Machine-learning estimates, not calculations

Task: estimate the estimated r2SCAN+rVV10 result for orthorhombic YSi(001)/tetragonal TaRu(101).
Answer: work of separation 2.88 J/m²

Task: estimate the estimated r2SCAN+rVV10 result for Pm-3m Ti3InN(110) on P63/mmc MoSe2(0001) (remark: this method failed a lab check: work of separation).
Answer: work of separation 1.8 J/m²

Task: estimate the estimated r2SCAN+rVV10 result for Pm-3n Mo3Ga(100) on Fm-3m ZrC(100).
Answer: work of separation 3.79 J/m²

Task: estimate the estimated r2SCAN+rVV10 result for cubic NbIr<sub>3</sub>(100)/cubic SrS(100) (remark: this method failed a lab check: work of separation).
Answer: work of separation 1.55 J/m²

Q: What does estimated r2SCAN+rVV10 give for cubic ScAl<sub>3</sub>(110)/cubic Li(111)?
A: The work of separation is 1.78 J/m².

Q: What does estimated r2SCAN+rVV10 give for I-4 ZnGa2Te4(001) on Pnnm FeAs2(101)?
A: The work of separation is 1.21 J/m².

Q: What does estimated r2SCAN+rVV10 give for P21/c As2Se3(010) on Fm-3m RbBr(110)?
A: The work of separation is 0.23 J/m².

Task: estimate the estimated r2SCAN+rVV10 result for orthorhombic Ta<sub>5</sub>B<sub>6</sub>(010)/cubic Ir(100).
Answer: work of separation 6.44 J/m²

Task: estimate the estimated r2SCAN+rVV10 result for cubic NiAl(110)/tetragonal La<sub>2</sub>O<sub>2</sub>Te(103) (remark: this method failed a lab check: work of separation).
Answer: work of separation 1.1 J/m²

Task: estimate the estimated r2SCAN+rVV10 result for tetragonal TaNi<sub>2</sub>(001)/GaSe(0001) (P-6m2) (remark: this method failed a lab check: work of separation).
Answer: work of separation 1.24 J/m²

Task: estimate the estimated r2SCAN+rVV10 result for Pd(001) on Ti-ended Ti3SiC2(0001) (312 MAX structure) (remark: this method has passed no lab check, and failed one on pairs that react).
Answer: work of separation 5.82 J/m²

Task: estimate the estimated r2SCAN+rVV10 result for cubic TiRe(110)/cubic Yb(100).
Answer: work of separation 2.62 J/m²